crystal & space group & functional & ρλ product along the best axis [×10⁻¹⁶ Ω m²] \\
\hline
ScBaBi & R-3 & ML-r2SCAN+rVV10 & 51.6 \\